Q: What does ML-r2SCAN+U+rVV10 give for Tb2CrSbO7 in Imma?
A: The CBM effective mass is 0.66 mₑ.

Q: What does ML-r2SCAN+rVV10 give for Sr4BiTe2Br in I4/mmm?
A: The CBM effective mass is 0.35 mₑ.